Estimates for ideal, clean interfaces

We ran ML-predicted r2SCAN+rVV10 on P6222 TaGe2(0001) on Pm-3m BaZrO3(100) (remark: this method failed a lab check: work of separation) and found that its work of separation W_sep is 1.56 J/m2. We ran ML-predicted r2SCAN+rVV10 on a NbB(001) [Cmcm]/MgO(100) [Fm3̄m] stack (remark: this method failed a lab check: work of separation) and found that its work of separation W_sep is 1.47 J/m2. We ran ML-predicted r2SCAN+rVV10 on I4/mmm Sr3Ti2O7(001) on P-3m1 SrZn2P2(10-11) and found that its work of separation W_sep is 1.04 J/m2. We ran ML-predicted r2SCAN+rVV10 on a Co(110) [Fm3̄m]/YSi₂(112̄0) [P6/mmm] stack and found that its work of separation W_sep is 3.46 J/m2. When a Cr(100) [Im3̄m]/CuSe₂(001) [Pnnm] stack is calculated with ML-predicted r2SCAN+rVV10, the work of separation W_sep is 3.1 J/m2. We ran ML-predicted r2SCAN+rVV10 on a Mg(0001) [P6₃/mmc]/Ti₃Al(0001) [P6₃/mmc] stack and found that its work of separation W_sep is 2.36 J/m2. We ran ML-predicted r2SCAN+rVV10 on a Ti₅Si₃(101̄1) [P6₃/mcm]/YbIn(110) [Pm3̄m] stack and found that its work of separation W_sep is 2.34 J/m2. When a Ta₃AlC₂(0001) [P6₃/mmc]/TiB₂(0001) [P6/mmm] stack is calculated with ML-predicted r2SCAN+rVV10, the work of separation W_sep is 8.04 J/m2. We ran ML-predicted r2SCAN+rVV10 on a SrPd₂(100) [Fd3̄m]/Mo₃Si(100) [Pm3̄n] stack and found that its work of separation W_sep is 2.93 J/m2. When P63/mmc GaS(0001) on P63mc PbI2(0001) [4H polytype] is calculated with ML-predicted r2SCAN+rVV10, the work of separation W_sep is 0.17 J/m2. When a Hf₂Ge(211) [I4/mcm]/YSi₂(101̄1) [P6/mmm] stack is calculated with ML-predicted r2SCAN+rVV10, the work of separation W_sep is 2.64 J/m2. When a LaRh₂(111) [Fd3̄m]/CoGa(111) [Pm3̄m] stack is calculated with ML-predicted r2SCAN+rVV10, the work of separation W_sep is 3.12 J/m2. We ran ML-predicted r2SCAN+rVV10 on Cmce Ga(001) on P21/m PbTi3O7(001) (remark: this method failed a lab check: work of separation) and found that its work of separation W_sep is 0.75 J/m2. We ran ML-predicted r2SCAN+rVV10 on a GeSe(100) [Pnma]/Zr₂N₂S(0001) [P6₃/mmc] stack and found that its work of separation W_sep is 0.53 J/m2. When P-6m2 MoP(10-10) on Pnma SrCaSi(100) is calculated with ML-predicted r2SCAN+rVV10 (remark: this method failed a lab check: work of separation), the work of separation W_sep is 1.6 J/m2. When a CaGeN₂(001) [I4̄2d]/MoS₂(0001) [P6₃/mmc] stack is calculated with ML-predicted r2SCAN+rVV10, the work of separation W_sep is 0.61 J/m2. We ran ML-predicted r2SCAN+rVV10 on a ScTe(101̄0) [P6₃/mmc]/RuAs₂(010) [Pnnm] stack (remark: this method failed a lab check: work of separation) and found that its work of separation W_sep is 0.9 J/m2. We ran ML-predicted r2SCAN+rVV10 on a TbZn(110) [Pm3̄m]/NiAl(110) [Pm3̄m] stack and found that its work of separation W_sep is 2.63 J/m2. When an Ir₂P(110) [Fm3̄m]/Mo₂N(001) [I4₁/amd] stack is calculated with ML-predicted r2SCAN+rVV10, the work of separation W_sep is 3.42 J/m2. When R-3m PdCoO2(0001) on F-43m BN(111)B is calculated with ML-predicted r2SCAN+rVV10 (remark: this method failed a lab check: work of separation), the work of separation W_sep is 4.98 J/m2. When a Ge(100) [Fd3̄m]/AlP(100) [F4̄3m] stack is calculated with ML-predicted r2SCAN+rVV10, the work of separation W_sep is 1.58 J/m2. When P-3m1 La2O2S(01-11) on Pna21 MgSiN2(100) is calculated with ML-predicted r2SCAN+rVV10, the work of separation W_sep is 1.43 J/m2. When an Al(110) [Fm3̄m]/Mo₅Ge₃(110) [I4/mcm] stack is calculated with ML-predicted r2SCAN+rVV10, the work of separation W_sep is 3.07 J/m2. When C2/c ZrMo2O8(20-1) on I4/mmm Bi2O2Se(101) is calculated with ML-predicted r2SCAN+rVV10, the work of separation W_sep is 0.45 J/m2. We ran ML-predicted r2SCAN+rVV10 on a Zr(0001) coating on VB(111) (remark: this method has passed no lab check, and failed one on pairs that react) and found that its work of separation W_sep is 4.49 J/m2. When an YGa₂(0001) [P6/mmm]/Fe₃Al₂Si₄(001) [Cmcm] stack is calculated with ML-predicted r2SCAN+rVV10, the work of separation W_sep is 2.92 J/m2. We ran ML-predicted r2SCAN+rVV10 on a TiGa₃(001) [I4/mmm]/HfO₂(100) [P4₂/nmc] stack (remark: this method failed a lab check: work of separation) and found that its work of separation W_sep is 1.62 J/m2. We ran ML-predicted r2SCAN+rVV10 on a CaTe(100) [Fm3̄m]/RbBr(100) [Fm3̄m] stack and found that its work of separation W_sep is 0.2 J/m2. We ran ML-predicted r2SCAN+rVV10 on a Pt₂Si₃(101̄0) [P6₃/mmc]/AlNbO₄(001) [C2/m] stack (remark: this method failed a lab check: work of separation) and found that its work of separation W_sep is 0.71 J/m2. We ran ML-predicted r2SCAN+rVV10 on a NiGe(011) [Pnma]/FeNi₃(100) [Pm3̄m] stack and found that its work of separation W_sep is 3.41 J/m2. We ran ML-predicted r2SCAN+rVV10 on a Cu₃NbSe₄(100) [P4̄3m]/MgSe(100) [Fm3̄m] stack and found that its work of separation W_sep is 0.82 J/m2. When a TiH₂(112) [I4/mmm]/Ta(110) [Im3̄m] stack is calculated with ML-predicted r2SCAN+rVV10, the work of separation W_sep is 3.15 J/m2.